Machine-learning estimates for real and hypothetical materials (not simulated directly):

ML-HSE06 + spin-orbit coupling run on Zn0.9375Mg0.0625S0.6875Te0.3125/Si0.15625Ge0.84375 on Si0.375Ge0.625(001) (remark: this method failed a lab check) finished: valence-band offset (Zn0.9375Mg0.0625S0.6875Te0.3125 minus Si0.15625Ge0.84375) = -1.1 eV
ML-HSE06 + spin-orbit coupling run on In0.625Al0.25Ga0.125P/In0.125Al0.0625Ga0.8125As0.3125P0.6875 on GaAs(001) (remark: this method failed a lab check) finished: valence-band offset (In0.625Al0.25Ga0.125P minus In0.125Al0.0625Ga0.8125As0.3125P0.6875) = -0.3 eV
ML-HSE06 + spin-orbit coupling run on In0.3125Al0.6875As0.875Sb0.125/Zn0.0625Mg0.9375Se on InP(001) (remark: this method failed a lab check) finished: valence-band offset (In0.3125Al0.6875As0.875Sb0.125 minus Zn0.0625Mg0.9375Se) = 1.7 eV
ML-HSE06 + spin-orbit coupling run on Zn0.0625Cd0.9375Te/Hg0.5625Mg0.4375Te heterojunction, (001) orientation, at the in-plane lattice constant of Cd0.5Mg0.5Te (remark: this method failed a lab check) finished: valence-band offset (Zn0.0625Cd0.9375Te minus Hg0.5625Mg0.4375Te) = 0.0 eV
ML-HSE06 + spin-orbit coupling run on In0.1875Al0.8125Sb/ZnS0.0625Te0.9375 heterojunction, (110) orientation, at the in-plane lattice constant of ZnTe (remark: this method failed a lab check) finished: valence-band offset (In0.1875Al0.8125Sb minus ZnS0.0625Te0.9375) = 0.6 eV
ML-HSE06 + spin-orbit coupling run on In0.4375Ga0.5625As/In0.5625Al0.4375As heterojunction, (001) orientation, at the in-plane lattice constant of InP (remark: this method failed a lab check) finished: valence-band offset (In0.4375Ga0.5625As minus In0.5625Al0.4375As) = 0.2 eV
ML-HSE06 + spin-orbit coupling run on In0.5Ga0.5P/In0.75Al0.25As0.25P0.75 heterojunction, (001) orientation, at the in-plane lattice constant of InP (remark: this method failed a lab check) finished: valence-band offset (In0.5Ga0.5P minus In0.75Al0.25As0.25P0.75) = 0.2 eV
ML-HSE06 + spin-orbit coupling run on In0.6875Al0.3125P/Al0.9375Ga0.0625P heterojunction, (001) orientation, at the in-plane lattice constant of GaAs (remark: this method failed a lab check) finished: valence-band offset (In0.6875Al0.3125P minus Al0.9375Ga0.0625P) = 0.3 eV
ML-HSE06 + spin-orbit coupling run on Zn0.5625Cd0.4375S/In0.4375Ga0.5625As0.3125P0.6875 heterojunction, (001) orientation, at the in-plane lattice constant of ZnSe (remark: this method failed a lab check) finished: valence-band offset (Zn0.5625Cd0.4375S minus In0.4375Ga0.5625As0.3125P0.6875) = -1.2 eV
ML-HSE06 + spin-orbit coupling run on In0.75Al0.25As/In0.25Ga0.75As0.75Sb0.25 heterojunction, (001) orientation, at the in-plane lattice constant of GaAs (remark: this method failed a lab check) finished: valence-band offset (In0.75Al0.25As minus In0.25Ga0.75As0.75Sb0.25) = -0.4 eV
ML-HSE06 + spin-orbit coupling run on InP0.9375Sb0.0625/GaAs0.1875Sb0.8125 on GaP(001) (remark: this method failed a lab check) finished: valence-band offset (InP0.9375Sb0.0625 minus GaAs0.1875Sb0.8125) = -1.0 eV
ML-HSE06 + spin-orbit coupling run on MgS0.5625Te0.4375/GaSb on InAs(001) (remark: this method failed a lab check) finished: valence-band offset (MgS0.5625Te0.4375 minus GaSb) = -1.7 eV